# Surrogate-model predictions for known or invented materials (not first-principles results)

With ML-r2SCAN meta-GGA, we obtain for Li₃Ac₄La₂V₃O₁₈ in P2₁/c, no. 14 (300 K) a lattice thermal conductivity at a grain size of 100 nm of 1.3 W/(m K).
With ML-r2SCAN meta-GGA, we obtain for Tl2Pt2O7 in Fd-3m (at 300 K) a lattice thermal conductivity at a grain size of 100 nm of 5 W/(m K).
With ML-r2SCAN meta-GGA, we obtain for K₆Tb₃InCoSe₁₀ in Cm, no. 8 (300 K) a lattice thermal conductivity at a grain size of 100 nm of 0.9 W/(m K).
Calculations on Mn₃VO₄ in P2/c, no. 13 (300 K) with ML-r2SCAN+U yield a lattice thermal conductivity at a grain size of 100 nm of 6 W/(m K).
With ML-r2SCAN meta-GGA, we obtain for Ba₂PbO₄ in Pbam, no. 55 (300 K) a lattice thermal conductivity at a grain size of 100 nm of 2.8 W/(m K).
Calculations on Ba6Ca6MgBi10 in Cmc21 (at 300 K) with ML-r2SCAN+rVV10 yield a lattice thermal conductivity at a grain size of 100 nm of 0.6 W/(m K).
Calculations on Ag₂Ta₄O₁₁ in Cc, no. 9 (300 K) with ML-r2SCAN meta-GGA yield a lattice thermal conductivity at a grain size of 100 nm of 1.3 W/(m K).
Calculations on SrNi₄(PO₄)₃F in P6₃, no. 173 (300 K) with ML-r2SCAN meta-GGA yield a lattice thermal conductivity at a grain size of 100 nm of 2.0 W/(m K).